RhSbS (P213) was studied in ML-r²SCAN+D4, where its estimated energy gap equals 1.16 eV.
BiOCl (001) with a V (110) overlayer was studied in ML-r²SCAN+rVV10 (remark: this method failed a lab check), where its work of separation equals 1.19 J/m2.
Within ML-r²SCAN, Bi2O7Sr2 (#74) (at 300 kelvin) is found to have a monoisotopic lattice thermal conductivity of 2.35 W m⁻¹ K⁻¹.
the AsH2O2Rb (112) surface (#62) (from the bulk band edges) was studied in ML-HSE, where its VBM depth below vacuum equals 6.71 eV.
Within ML-RPBE, the Tc2Ti3Tl (001) surface (#123) is found to have a DFT-RPBE CO adsorption energy of -2.74 eV.
Within ML-r²SCAN+rVV10, C12H8Br2CoN4 (#58) is found to have an effective mass of holes of 5.7 m0.
Within ML-r²SCAN, Au21Co39Ga12Pt (#218) is found to have an elastic shear modulus of 44.4 GPa.
Hg0.0625Zn0.0625Mg0.875Te/CdSe0.0625Te0.9375 on CdTe(001) was studied in ML-HSE06 with spin–orbit coupling (remark: this method failed a lab check), where its conduction-band offset (CdSe0.0625Te0.9375 minus Hg0.0625Zn0.0625Mg0.875Te) equals -0.86 eV.
Within ML-r²SCAN, the GdKO2 (100) surface (#15) (from the bulk band edges) is found to have a VBM depth below vacuum of 3.43 eV.
monolayer WSSe (S side down) on PdBi2 was studied in ML-r²SCAN+rVV10 with HSE06 band edges (remark: this method failed a lab check), where its Ec − EF at the interface equals 0.26 eV.
amorphous indium-selenium (21 at.% In and 79 at.% Se) was studied in ML-r²SCAN with HSE06's shift (remark: a learned potential made the glass; this method failed a lab check), where its estimated Tauc-plot optical bandgap equals 1.28 eV.
the AlAs (110) surface (#216) was studied in an ML model of the study of adsorption in HSE06+D4 (starting from r²SCAN's structures), where its HSE06-D4 Ead of H equals 0.72 eV.
amorphous gallium-selenium-sulfur (35 at.% Ga, 34 at.% Se and 31 at.% S) was studied in ML-r²SCAN with HSE06's shift (remark: a learned potential made the glass; this method failed a lab check), where its estimated Tauc-plot optical bandgap equals 2.10 eV.
Within ML-HSE, LaMoO4 (#88) is found to have a ΔHf of -2.72 eV atom⁻¹.
AlGe3N5 (#186) was studied in ML-r²SCAN, where its ΔHf equals -0.35 eV atom⁻¹.
a Ni2Ge/diamond (100) Schottky contact was studied in ML-r²SCAN, where its energy per unit interface area equals 3.91 J/m2.
Within ML-r²SCAN, Ca9Ge12Ir8Sn9 (#62) is found to have an estimated energy gap of 0.00 eV.
the Al2N4W (111) surface (#227) was studied in ML-r²SCAN, where its VBM depth below vacuum equals 5.08 eV.
GaAs0.75Sb0.25/ZnSe0.875Te0.125, strained to InAs (110) was studied in ML-HSE06 with spin–orbit coupling (remark: this method failed a lab check), where its valence-band offset (GaAs0.75Sb0.25 minus ZnSe0.875Te0.125) equals 0.86 eV.
AlHg5La (#123) was studied in ML-r²SCAN, where its ΔHf equals -0.27 eV atom⁻¹.
C12H14N6Ni (#2) (at 300 kelvin) was studied in ML-r²SCAN, where its monoisotopic lattice thermal conductivity equals 1.74 W m⁻¹ K⁻¹.
V2In2AsPO12 (P-1) was studied in ML-r²SCAN+U and HSE06, where its high-frequency dielectric constant ε∞ equals 3.85.
Within ML-r²SCAN+rVV10, amorphous In76Te24 oxide (remark: a learned potential made the glass) is found to have a density ρ of 6.52 g/cm^3.
Within ML-r²SCAN, an isolated Si solute atom in Mn (#141) is found to have a solution energy relative to the elemental solute of -0.79 eV.